Q: What does ML-r²SCAN+D3 give for amorphous As26Si8Se36Te30 (remark: a learned potential made the glass)?
A: The energy of formation is -0.03 eV per atom.

Task: estimate the ML-r²SCAN with HSE06 band edges result for H_i in orthorhombic silver indium sulfide (remark: further charges may be stable).
Answer: (+/0) CTL above the VBM 1.58 eV

Task: estimate the ML-r2SCAN result for amorphous 89PbO-4.7Nb2O5-6.3GeO2 (mol%) (remark: a learned potential made the glass).
Answer: static dielectric constant 20.3

Task: estimate the ML-r2SCAN result for Mo3Ga2S2 (R-3m).
Answer: estimated band-gap energy 0.00 eV

Task: estimate the ML-r²SCAN+rVV10 result for K4Tl2S5 (P1).
Answer: average lattice thermal conductivity κL at 300 K without isotope scattering (Boltzmann transport equation, r2SCAN) 0.50 W m-1 K-1

Task: estimate the ML-r2SCAN result for Ir on AlN(0001).
Answer: interfacial energy per unit area (γ_int) 2.60 J/m^2

Q: What does ML-r²SCAN+rVV10 give for monolayer α-In2Se3 (tetrahedral In down) in contact with Sb(0001)?
A: The unrelaxed work of separation W_sep is 0.22 J/m^2.

Task: estimate the ML model of a dielectric-dependent hybrid + spin-orbit coupling result for LaScO3/SrHfO3 on Ba0.5Sr0.5Zr0.25Ti0.75O3(001) (remark: this method failed a lab check).
Answer: barrier height for electrons going from LaScO3 to SrHfO3 -0.36 eV